crystal & symmetry & case & functional & remark & result \\
\hline
cubic vanadium metal & Im$\bar{3}$m & isolated Zr solute atom & ML-r2SCAN & - & impurity solution energy relative to its pure element 1.18 eV \\
monoclinic Cu$_2$Ga$_4$Lu$_3$ & C2/m & - & ML-r2SCAN & - & bulk modulus B 92 GPa \\
Fd$\bar{3}$m CoCr$_2$O$_4$(111) on I4$_1$/amd Sn(101) & - & - & ML-r²SCAN+rVV10 & this method failed a lab check & work of separation W$_{sep}$ 1.29 J/m^2 \\
triclinic Gd$_4$O$_{12}$Ti$_3$ & P$\bar{1}$ & - & ML-r2SCAN & - & ε$_{inf}$ 4.90 \\
triclinic Ga$_3$InO$_6$ & P$\bar{1}$ & interstitial H atom (H$_\text{i}$) & ML-r²SCAN with HSE06 band edges & further charges may be stable & ε(+/0) − E$_v$ 3.72 eV \\
monoclinic Al$_2$BaMg$_2$N$_4$ & Cm & - & ML-r²SCANh & - & ε$_{inf}$ 4.98 \\
monoclinic As$_3$CsO$_{21}$P$_6$Rb$_2$ & C2 & (13$\bar{1}$) face, from the bulk band edges & ML-HSE06 & - & ionisation energy 7.99 eV \\
1L-GeS in contact with Ru(0001) & - & - & ML-r²SCAN+rVV10 with HSE06 band edges & this method failed a lab check & electron Schottky barrier 0.87 eV \\
trigonal BeCa$_2$P$_4$Zn$_3$ & P$\bar{3}$m1 & (0001) face & an ML model of the study of adsorption in HSE06 (starting from r²SCAN's structures) & - & HSE06 adsorption energy of CO -0.56 eV \\
orthorhombic B$_2$O$_5$Ti & Pbcn & - & ML-r2SCAN & - & shear modulus G 58 GPa \\
Ba2RhVO6 & Amm2 & - & ML-r²SCAN+U & - & electron band mass 2.17 m₀ \\
Pnma YF$_3$(010)/F$\bar{4}$3m CdTe(110) heterostructure & - & - & ML-r²SCAN+rVV10 with HSE06 band edges & - & valence band discontinuity ΔE$_v$ (positive if higher in YF$_3$) -5.34 eV \\
tetragonal Au$_4$Ba$_5$Mg$_4$Sr$_5$ & I4/mmm & - & ML-r2SCAN & - & intraband plasma frequency 2.20 eV \\
orthorhombic Hf$_2$Pt & Fddd & (111) face & ML-r2SCAN & - & workfunction 3.70 eV \\
amorphous PTaO5 on GaAs & - & - & ML-r²SCAN with hybrid band edges, after melting in r²SCAN & this method failed a lab check & ΔE$_c$ (PTaO$_5$ relative to GaAs) 1.54 eV \\
monoclinic C$_{14}$H$_{12}$Cl$_4$Ge & C2/c & - & ML-HSE06 & - & predicted band gap E$_g$ 4.19 eV \\